Surrogate-model predictions

Formula, Functional, Remark, Separation work [J m⁻²]
WC(10-10) covered by TaN(11-20) (P-62m), ML-estimated r²SCAN+rVV10, -, 2.42
P63/mmc Ti2AlN(10-10) on P63/mmc InGaO3(0001), ML-estimated r²SCAN+rVV10, this method failed a lab check: work of separation, 2.08
Cs(110) covered by Co2AlSi2(01-11), ML-estimated r²SCAN+rVV10, -, 0.86
Sc2S3(001) covered by MoGe2(001), ML-estimated r²SCAN+rVV10, this method failed a lab check: work of separation, 1.13
Hf3Al3C5(0001) covered by SrPd2(100), ML-estimated r²SCAN+rVV10, -, 3.09
K2Te(110) covered by LaLuO3(100), ML-estimated r²SCAN+rVV10, -, 0.92
TiSi2(010) (Cmcm) covered by MnAl(001), ML-estimated r²SCAN+rVV10, -, 3.81
Na2S(110) covered by SnO2(100), ML-estimated r²SCAN+rVV10, -, 1.09
Cu2O(111) covered by Hf3Al3C5(0001), ML-estimated r²SCAN+rVV10, this method failed a lab check: work of separation, 2.55
SrMg2N2(0001) covered by ScNi2(111), ML-estimated r²SCAN+rVV10, this method failed a lab check: work of separation, 1.84
LiF(100) covered by ZrTe5(010), ML-estimated r²SCAN+rVV10, this method failed a lab check: work of separation, 0.16
FeNi3(110) covered by TiSe(10-10), ML-estimated r²SCAN+rVV10, -, 2.86
Cm InGa3N4(010) [wurtzite (11-20)] on I-42d ZnGeAs2(100), ML-estimated r²SCAN+rVV10, -, 1.49
P213 CoSi(100) on P6/mmm AlB2(10-12), ML-estimated r²SCAN+rVV10, -, 3
Fm-3m Rb2Se(110) on C2/m Ga2O3(100), ML-estimated r²SCAN+rVV10, -, 0.71
C2/m Ni3Sn4(001) on Pm-3n V3Ge(110), ML-estimated r²SCAN+rVV10, -, 3.61
P63/mmc Ti(10-10) on P-6m2 NbN(10-10), ML-estimated r²SCAN+rVV10, -, 4.63
Hf2S(10-12) covered by TaN(10-10) (P-6m2), ML-estimated r²SCAN+rVV10, -, 3.37
ZrNi3(0001) covered by NbSb2(10-1), ML-estimated r²SCAN+rVV10, -, 2.37
WSi2(001) covered by Ni2Si(100), ML-estimated r²SCAN+rVV10, -, 4.43
CdTe(110) covered by SrNbO3(100), ML-estimated r²SCAN+rVV10, this method failed a lab check: work of separation, 1.07
hexagonal GaN(0001)A covered by CuAu(001), ML-estimated r²SCAN+rVV10, this method failed a lab check: work of separation, 2.78
BP(110) covered by PbSe(100), ML-estimated r²SCAN+rVV10, -, 0.53
Ti3AlN(110) covered by Pt3Te4(0001), ML-estimated r²SCAN+rVV10, -, 2.54